# Approximate values from a learned model (not simulated directly)

Calculations on a Si substitutional on vanadium (Si_V) in Br2 Li1 O2 V1 (P21) with ML-r2SCAN with HSE06 band edges (remark: further charges may be stable) yield an E_CBM - E(0/-1) of 1.07 eV.
Calculations on CsFr2Cu3Bi2 (R-3m) with ML-r2SCAN+rVV10 shifted to the HSE06 gap yield a predicted absorption threshold measured from the band-gap energy of 0.151 eV.
With ML-r2SCAN, we obtain for Ge1 Nb4 W1 (P2/m) a σ_abs/V for a small spherical nanoparticle in water at λ = 700–1350 nm of 3.44 μm²/μm³.
With ML-r2SCAN, we obtain for Ce1 Cr2 I1 O8 (Cmmm) a longitudinal speed of sound of 7.13 km s⁻¹.